Estimates for ideal, clean interfaces

Calculations on MgAu(110) (Pm-3m) on a NdMg2(110) (Fd-3m) substrate with ML-estimated r2SCAN+rVV10 yield a work of interfacial separation of 1.8 J/m^2.
Calculations on Cu(111) (Fm-3m) on a SrGd2O4(100) (Pnma) substrate with ML-estimated r2SCAN+rVV10 (remark: this method failed a lab check: work of separation) yield a work of interfacial separation of 0.6 J/m^2.
With ML-estimated r2SCAN+rVV10, we obtain for P(010) (Cmce) on a BaAgSb(0001) (P63/mmc) substrate a work of interfacial separation of 0.6 J/m^2.
Calculations on Fm-3m ZrC(100) on Aea2 Si2CN4(100) with ML-estimated r2SCAN+rVV10 (remark: this method failed a lab check: work of separation) yield a work of interfacial separation of 2.1 J/m^2.
With ML-estimated r2SCAN+rVV10, we obtain for GdTaO4(001) (P2/c) on a Ge2ON2(110) (Cmc21) substrate a work of interfacial separation of 2.1 J/m^2.
With ML-estimated r2SCAN+rVV10, we obtain for DyH2(110) (Fm-3m) on a Nb3Te(100) (Pm-3n) substrate a work of interfacial separation of 2.3 J/m^2.
With ML-estimated r2SCAN+rVV10, we obtain for GdSb(100) (Fm-3m) on a CaSc2O4(001) (Pnma) substrate (remark: this method failed a lab check: work of separation) a work of interfacial separation of 1.3 J/m^2.
Calculations on CaF2(111) (Fm-3m) on a K2Te(111) (Fm-3m) substrate with ML-estimated r2SCAN+rVV10 yield a work of interfacial separation of 0.2 J/m^2.
Calculations on HfSi2(001) (Cmcm) on a Ta3S2(010) (Aem2) substrate with ML-estimated r2SCAN+rVV10 yield a work of interfacial separation of 0.8 J/m^2.
With ML-estimated r2SCAN+rVV10, we obtain for Fm-3m TiC(100) on C2/c Cu6Sn5(110) a work of interfacial separation of 1.8 J/m^2.
With ML-estimated r2SCAN+rVV10, we obtain for Zr3Te(101) (I-4) on a MoS2(0001) (P63/mmc) substrate (remark: this method failed a lab check: work of separation) a work of interfacial separation of 1.1 J/m^2.
With ML-estimated r2SCAN+rVV10, we obtain for HfSi(001) (Pnma) on a TaP(103) (I41md) substrate a work of interfacial separation of 2.5 J/m^2.
Calculations on NbO(110) (Pm-3m) on a CuAl(001) (C2/m) substrate with ML-estimated r2SCAN+rVV10 yield a work of interfacial separation of 2.5 J/m^2.
Calculations on R-3m PdCoO2(0001) on Pm-3m Cu3Au(111) with ML-estimated r2SCAN+rVV10 yield a work of interfacial separation of 3.8 J/m^2.
Calculations on NbAu2(10-10) (P6/mmm) on a RbSmO2(0001) (R-3m) substrate with ML-estimated r2SCAN+rVV10 (remark: this method failed a lab check: work of separation) yield a work of interfacial separation of 0.7 J/m^2.
With ML-estimated r2SCAN+rVV10, we obtain for CuInS2(101) (I-42d) on a Si(100) (Fd-3m) substrate a work of interfacial separation of 1.5 J/m^2.
With ML-estimated r2SCAN+rVV10, we obtain for Ibam V6Si5(110) on Fd-3m ZrW2(111) a work of interfacial separation of 5.3 J/m^2.
Calculations on Bi(0001) bonded to Sn-ended Ti2SnC(0001) with ML-estimated r2SCAN+rVV10 (remark: this method has passed no lab check, and failed one on pairs that react) yield a work of separation (WoS) of 0.7 J/m^2.
With ML-estimated r2SCAN+rVV10, we obtain for Fm-3m Yb(100) on Fm-3m YH2(111) a work of interfacial separation of 1.3 J/m^2.
Calculations on Ba3MgNb2O9(01-11) (P-3m1) on a BaCu2O2(001) (I41/amd) substrate with ML-estimated r2SCAN+rVV10 yield a work of interfacial separation of 2.3 J/m^2.
Calculations on TiAl(001) (P4/mmm) on a Nb2C(100) (Pnma) substrate with ML-estimated r2SCAN+rVV10 yield a work of interfacial separation of 4.1 J/m^2.
With ML-estimated r2SCAN+rVV10, we obtain for Al(111) (Fm-3m) on a TaGe2(0001) (P6222) substrate a work of interfacial separation of 2.8 J/m^2.
Calculations on Ga(111) (Cmce) on a PbSe(110) (Fm-3m) substrate with ML-estimated r2SCAN+rVV10 (remark: this method failed a lab check: work of separation) yield a work of interfacial separation of 0.9 J/m^2.
Calculations on Nd2O2Te(103) (I4/mmm) on a CdSe(110) (F-43m) substrate with ML-estimated r2SCAN+rVV10 yield a work of interfacial separation of 0.7 J/m^2.